All results below come from a machine-learned surrogate that estimates what the named method would give; none is a calculation or measurement. Some random noise has been added.

This section concerns an extra B atom between lattice sites located at the Si(100)/LaZn boundary (remark: an idealized interface), whose solute segregation energy (energy with the dopant at its preferred interface site less that with it in the semiconductor) in ML-r²SCAN is about -3.4 eV.
In the ML-HSE description of substitutional Pd on the Si site neighboring Fe in an interstitial position in zinc-blende SiGe (alloy with ordered site occupancy), the binding energy of the complex (neutral pair from neutral constituents, energy cost of separating the pair) is 1.8 eV.
As for Cr on Ga's site next to Se on As's site in zinc-blende GaAs (F-43m), the association energy (neutral defects, positive if bound) with ML-HSE comes out at 0.53 eV.
Evaluating the sequential binding energy (energy with which the preformed neutral cluster holds one further neutral interstitial) for the S_i defect added to the vacancy-centred BV cluster in Si with ML-HSE gives 5.7 eV.
The ML-r²SCAN number for the dopant segregation energy (best interface site relative to the semiconductor interior, negative if the interface is preferred) of substitutional Se on the Si site at the Er5Si3/Si(111) interface (remark: an idealized interface) is -4.2 eV.
The ML-HSE number for the pairing energy (positive means attraction) for neutral defects of the complex formed by a cadmium dopant on a titanium site and a vanadium dopant on a strontium site in tetragonal strontium titanium trioxide is 4.5 eV.
Going by ML-r²SCAN, the relaxed separation work (lower of the values for leaving the impurity on the film or on the substrate) for Hf(0001) on anti-CdI2-type Ta2C(01-11) with a sheet density of 6.7e14 C atoms per cm² where the two meet (remark: not checked against measurements) should be 4.57 J m-2.
In the case of a substitutional bromine impurity at the germanium site adjacent to a substitutional fluorine impurity at the germanium site in zinc-blende SiGe (F-43m, cubic, an ordered alloy), the binding energy (positive if they attract) (between neutral defects) from ML-HSE is 2.4 eV.
As for an interstitial Cr atom where Sb meets SiGe(100) (remark: an idealized interface), the segregation energy (energy change on moving the dopant from inside the semiconductor to its most stable interface site) with ML-r²SCAN comes out at -1.0 eV.
Method: ML-HSE; property: complex binding energy (energy cost of separating the pair) for neutral pair from neutral constituents; structure: a complex of a fluorine substitutional and a titanium interstitial in cubic diamond (C); value: 8.20 eV.
